Surrogate-model predictions for materials that may not exist (not calculations)

TaTe2WS2 in C2/m; ML-r2SCAN+rVV10; longitudinal acoustic velocity: 3.10 km s⁻¹
Y4GaTeS2 in P2/m; ML-r²SCAN; longitudinal acoustic velocity: 5.01 km s⁻¹
Ba3Y2O5Cl2 in I4/mmm; ML-r²SCAN; longitudinal acoustic velocity: 4.87 km s⁻¹
CsY3VRh8 in R32; ML-r²SCAN; longitudinal acoustic velocity: 4.13 km s⁻¹